According to ML-r2SCAN+rVV10, Si0.58K0.21P0.16Zn0.05O1.715 glass (remark: a learned potential made the glass) has a Young's modulus E of 40 GPa.
At the ML-r2SCAN+rVV10 level, amorphous silicon tantalum oxide (Ta/(Si+Ta) = 0.38) (remark: a learned potential made the glass) shows a Young's modulus E of 70 GPa.